compound, symmetry, system, functional, remark, result
Hf3Be3V6GeO26, C2, -, ML-DFT (r2SCAN), without LO-TO splitting, top optical phonon 1038 cm⁻¹
CsRbSnS3, C2/m, "neutral cesium monovacancy (V_Cs), Cs-rich growth conditions", ML-DFT (r2SCAN), -, defect formation energy 4.3 eV
CaGeSiO5, C2/c, antimony atom occupying a germanium lattice site (Sb_Ge), ML-r2SCAN with HSE06 band edges, further charges may be stable, transition level above valence band (0/-1) 4.6 eV
(110) zinc-blende magnesium telluride surface, -, -, ML-DFT (r2SCAN), -, surface energy 0.4 J/m²
Hg8In, I4/mmm, (110) surface, ML-r2SCAN+rVV10, -, work function 4.3 eV
InPd5, P6/mmm, "neutral indium monovacancy (V_In), In-rich growth conditions", ML-DFT (r2SCAN), -, defect formation energy 3.3 eV
(11-21) ScNbSe2 surface, P6_3/mmc, -, ML-DFT (r2SCAN), -, adsorption energy of H by r2SCAN -0.9 eV
cubic KMgF3 (100)/orthorhombic Nb5B6 (010), -, -, ML-r2SCAN+rVV10, this method failed a lab check, work of separation 1.4 J/m²
ZrIr2 on GaN(10-10), -, -, ML-r2SCAN with HSE06 band edges, this method failed a lab check, electron barrier 1.1 eV
(109) Nb2BC2 surface, I4/mmm, -, ML-DFT (r2SCAN), -, surface energy 1.6 J/m²
TlCdB5O10, P21/c, -, ML-DFT (r2SCAN), -, predicted band gap 2.3 eV
BeCdGe2As4, I-4, -, ML-r2SCAN+rVV10, -, energy of formation -0.1 eV per atom
CrSiNbO6, P-42_1m, -, ML-r2SCAN+U, -, bulk modulus 253 GPa
ML PtSe2 on a ZrTe2 electrode, -, -, ML-r2SCAN+rVV10 with HSE06 band edges, this method failed a lab check, electron barrier 0.9 eV
Ca0.47Si0.41Y0.12O0.631N0.559 glass, -, -, ML-DFT (r2SCAN), a learned potential made the glass, static dielectric constant 13
KBaYBr6, P-31c, -, ML-hybrid DFT (HSE06), -, predicted band gap 5.7 eV
Mo2B on top of diamond (110), -, -, ML-DFT (r2SCAN), -, interface energy 4.2 J/m²
56.7ZnO·34ZrO2·6.2TiO2·3.1Al2O3 glass, -, -, ML-r2SCAN+rVV10, a learned potential made the glass, density 5.3 g/cm³
Sb2O3 (100)/Sn (100) interface, -, -, ML-r2SCAN+rVV10, this method failed a lab check, work of separation 0.2 J/m²
Ca3SiO4Cl2, P6_3/m, -, ML-DFT (r2SCAN), -, static permittivity 11
TeO3 (tellurium(VI) oxide), Cmcm, "(110) surface plane, from the bulk band edges", ML-hybrid DFT (HSE06), -, ionization potential 10.2 eV
MgZnW2N4, P-3m1, -, ML-DFT (r2SCAN), -, predicted band gap 0.7 eV
β-AlGaO3–β-(Al0.75Ga0.25)2O3 heterointerface on β-Ga2O3(−201), -, -, an ML model of a dielectric-dependent hybrid+SOC, this method failed a lab check, hole barrier from the first layer into the second 0.2 eV
AlGaSb (Al content 56.25%)–InAs heterointerface on InP(110), -, -, ML-HSE06+SOC, this method failed a lab check, electron barrier from the first layer into the second -0.8 eV
BeIn3As3S, Pmn21, -, ML-HSEsol, -, electronic permittivity 9
Ba2CuSi2O7, P-421m, (001) surface, ML-DFT (r2SCAN), -, ionization potential 2.4 eV
In on top of ZnTe (001), -, -, ML-DFT (r2SCAN), -, interface energy 0.1 J/m²
(10-2) HfZr2Si2GeO12 surface, P1, -, an ML model of the study of adsorption in HSE06 (starting from r2SCAN's structures), -, adsorption energy of OH by HSE06 1.5 eV
La0.5Y0.5ScO3–SrGeO3 heterointerface on La0.5Y0.5ScO3(001), -, -, an ML model of a dielectric-dependent hybrid+SOC, this method failed a lab check, hole barrier from the first layer into the second -0.2 eV
ML MoSSe (S side down) on a Pb (100) electrode, -, -, ML-r2SCAN+rVV10 with HSE06 band edges, this method failed a lab check, electron barrier 0.3 eV
Ge10Sb31Se42S17 glass, -, -, an ML model of a learned potential, -, density 4.6 g/cm³
rhombohedral Pt2Te3 (0001)/cubic GaAs (110), -, -, ML-r2SCAN+rVV10, this method failed a lab check, work of separation 0.3 J/m²